These calculated values have been blurred a little, so none is exact.

With the approximate r2SCAN with hybrid band edges functional, the CBO (Sr0.8Hf0.2O1.2 relative to GaN) for an a-Sr0.8Hf0.2O1.2/GaN stack (remark: a learned potential made the glass; this method failed a lab check: barrier for electrons) works out to 1.30 eV.
Modelling orthorhombic PdGe(011) deposited on rhombohedral RbDyO2(0001) (remark: this method failed a lab check: a barrier's change between two metals on one substrate; 4f levels left out) with approximate r2SCAN+rVV10 with HSE06 band edges, one finds that the n-SBH is 4.13 eV.
The n-SBH obtained with approximate r2SCAN+rVV10 with HSE06 band edges for δ-Ni2Si(100) deposited on rhombohedral Ba2PCl(10-14) (remark: this method failed a lab check: a barrier's change between two metals on one substrate) is 0.74 eV.
For TiSi on AlGaAs2(001) (remark: this method failed a lab check: a barrier's change between two contacts on one III–V crystal; this method failed a lab check: a barrier's change between two nitrides or other such compounds on Si or Ge), the approximate r2SCAN with HSE06 band edges n-SBH is about 0.7 eV.
The approximate r2SCAN with hybrid band edges result for the CBO (B0.7Hf0.3O1.65 relative to GaN) of amorphous B0.7Hf0.3O1.65 on GaN (remark: a learned potential made the glass; this method failed a lab check: barrier for electrons) is about 2.9 eV.
